# Output of a DFT surrogate (not first-principles results)

- NaPbLuWO6 (space group F-43m): ML-r2SCAN meta-GGA predicted E$_{gap}$ 2.62 eV